Machine-learning estimates, not calculations

monoclinic HfO2, Y at a Hf site next to a Na interstitial by ML-predicted HSE06 => binding energy, neutral complex from neutral partners 5.36 eV
β-Ga2O3, Ge on the Ga sublattice and a single N interstitial side by side by ML-predicted HSE06 => binding energy (positive if they attract) (Ge_Ga(+1) + N_i(+2) → Ge_Ga–N_i(+3)) -0.93 eV
monoclinic ZrO2, nearest-neighbour configuration of Al on the Zr sublattice and W at a site normally held by Zr by ML-predicted HSE06 => binding energy (positive if they attract) (Al_Zr(-1) + W_Zr(0) → Al_Zr–W_Zr(-1)) 0.11 eV
alpha-Al2O3 (R-3c), Na on Al's site next to interstitial Fe by surrogate HSE06 => binding energy of the complex formed via Na_Al(-2) + Fe_i(0) → Na_Al–Fe_i(-2) 0.38 eV